# Surrogate-model predictions for materials that may not exist

ML-r²SCAN run on CuGaGe2As4 [I-4] finished: electronic contribution to the dielectric constant = 16.8